Values estimated by a neural network for known or invented materials (not first-principles results)

When Ac1 K1 Se1 Te1 (space group R3m) is calculated with ML-r²SCAN and r²SCAN+rVV10, the static dielectric constant ε0 is 10.8. We ran ML-PBE0 on La1 O3 Y1 (space group R3c) and found that its static dielectric constant ε0 is 22.8. We ran ML-DFT (r2SCAN) on Al4 Ba1 Ge2 Mg1 P8 (space group P2_1/c) and found that its static dielectric constant ε0 is 13.4. When Ba4Ca8Hf2ZrSb12 (space group P21/m) is calculated with ML-DFT (r2SCAN), the static dielectric constant ε0 is 17.8. When Co1 F3 K1 (space group R-3c) is calculated with ML-r²SCAN+U and HSE06, the static dielectric constant ε0 is 6.9. When Co1 Gd2 Mn1 O6 (space group P2_1/c) is calculated with ML-r²SCAN+U and HSE06, the static dielectric constant ε0 is 18.6. We ran ML-r²SCAN+U and HSE06 on Ba2YAu3S8 (space group P4/mmm) and found that its static dielectric constant ε0 is 11.8. We ran ML-HSEsol on Cu2 In2 Mg1 S5 (space group C222) and found that its static dielectric constant ε0 is 8.8.